Neural-network predictions for materials that may not exist (not first-principles results):

ML-r2SCAN+U gives Cu₅PdSc₆O₁₃ (copper palladium scandium oxide) [No. 38] a formation enthalpy of -2.58 eV atom⁻¹.

ML-r2SCAN predicts that As in Ta at 750 K has a segregation free energy at grain boundaries (ΔF_seg) of -1.43 eV.

ML-r2SCAN+rVV10 with HSE06 band edges predicts that Sb on Ir's site in IrAsSe [Pca21] (in the growth that favours it most) (remark: further charges may be stable) has a defect formation enthalpy with the Fermi energy at midgap of 1.78 eV.

ML-r2SCAN+U predicts that Mn3(AsO4)2 [P-31m] has an electron effective mass of 0.39 mₑ.

ML-r2SCAN gives a (001)-oriented surface of C₁₄H₈Cl₄N₂OS [No. 2] a specific surface energy of 0.05 J/m2.

ML-HSE06 gives Nb_Zr in GeO₄Zr [No. 65] (remark: further charges may be stable) a charge-state transition level (1+/0) referenced to the VBM of 3.00 eV.

ML-HSE06 predicts that a (0001)-oriented surface of As₂Te₃ [No. 166] (from the bulk band edges) has a valence band maximum below the vacuum level of 4.85 eV.

ML-HSE06 predicts that a (111̄)-oriented surface of MgBr₂·6H₂O [No. 12] (from the bulk band edges) has a valence band maximum below the vacuum level of 7.44 eV.

ML-r2SCAN+rVV10 predicts that a Bi₂Se₃O₁₀ (100)/tetragonal YSi₂ (001) junction (remark: this method failed a lab check) has an ideal work of separation of 1.36 J/m2.

ML-r2SCAN gives an AlCr electrode on a-HfSiO₄ (remark: a learned potential made the glass; this method failed a lab check) a Φ_m,eff of 3.89 eV.

ML-DD-RSH-CAM predicts that F on S's site in CdS2 [C2/c] (remark: further charges may be stable) has a charge-state transition level (1+/0) referenced to the VBM of 1.00 eV.

ML-r2SCAN gives melt-quenched amorphous aluminum tantalum silicon oxynitride (Ta/(Al+Ta+Si) = 0.31, Si/(Al+Ta+Si) = 0.22, N/(N+O) = 0.12) (remark: a learned potential made the glass) a predicted E_g (with band tails) of 3.14 eV.